Machine-learning estimates for possibly hypothetical materials

With ML-DFT (r2SCAN), we obtain for Ga$_3$Pd$_5$ [Pbam, no. 55] a plasma frequency of 3.80 eV.
With ML-r²SCAN, from the Fermi surface, we obtain for ScV2Al4 [I4/mmm] a mean plasma frequency of 2.45 eV.
With ML-DFT (r2SCAN), we obtain for Ga$_2$Fe$_2$Sc [I4/mmm, no. 139] a plasma frequency of 4.35 eV.
Calculations on PtPd$_6$Ni$_2$ [P312, no. 149] with ML-DFT (r2SCAN) yield a plasma frequency of 4.93 eV.
With ML-DFT (r2SCAN), we obtain for CaMn19As21P3Pd35 [P3m1] a plasma frequency of 2.47 eV.
Calculations on Sc3PbTe [P4/nmm] with ML-DFT (r2SCAN) yield a plasma frequency of 2.45 eV.
With ML-DFT (r2SCAN), we obtain for CaLa2MgSi5Pd6 [R3] a plasma frequency of 3.35 eV.
Calculations on Ga$_4$Au$_3$ [C2/m, no. 12] with ML-DFT (r2SCAN) yield a plasma frequency of 6.45 eV.
Calculations on N3Te4 [R-3] with ML-r²SCAN+rVV10 yield a plasma frequency of 2.85 eV.
Calculations on YMgZn [P63/mmc] with ML-DFT (r2SCAN) yield a plasma frequency of 4.35 eV.
Calculations on SrPt6Si2 [P4/mmm] with ML-DFT (r2SCAN) yield a plasma frequency of 4.19 eV.
With ML-DFT (r2SCAN), we obtain for HfTi5Ru4 [P4/mmm] a plasma frequency of 3.36 eV.
With ML-DFT (r2SCAN), we obtain for Al$_7$Ru$_2$Mn$_2$ [C2/m, no. 12] a plasma frequency of 2.43 eV.
Calculations on Sr$_3$Sb [Pnma, no. 62] with ML-r²SCAN+rVV10 yield a plasma frequency of 0.81 eV.
Calculations on Mg$_8$Ca$_3$Sr [R3m, no. 160] with ML-DFT (r2SCAN) yield a plasma frequency of 4.56 eV.
Calculations on Sr$_3$PAl$_3$ [P1, no. 1] with ML-DFT (r2SCAN) yield a plasma frequency of 1.94 eV.
With ML-DFT (r2SCAN), we obtain for Pt$_3$CTe [P$\bar{3}$m1, no. 164] a plasma frequency of 5.17 eV.
Calculations on Ti3N2S [P63/mmc] with ML-DFT (r2SCAN) yield a plasma energy in r2SCAN of 3.27 eV.
With ML-DFT (r2SCAN), we obtain for Ti6V9SnO24 [C2] a plasma frequency of 0.35 eV.
Calculations on ZrRhBi2 [I4/mmm] with ML-DFT (r2SCAN) yield a plasma frequency of 4.07 eV.
Calculations on Al$_3$Se$_4$ [R$\bar{3}$m, no. 166] with ML-r²SCAN+rVV10 yield a plasma frequency of 3.35 eV.
With ML-DFT (r2SCAN), we obtain for La2Co3IrGe4 [P-4m2] a plasma frequency of 2.77 eV.
With ML-DFT (r2SCAN), we obtain for Pd$_2$In$_7$V$_2$Nb$_4$ [P6$_3$/mmc, no. 194] a plasma frequency of 2.08 eV.
With ML-DFT (r2SCAN), we obtain for Ag$_{10}$Y$_6$Ca$_4$Sb$_5$ [P4/mbm, no. 127] a plasma frequency of 2.27 eV.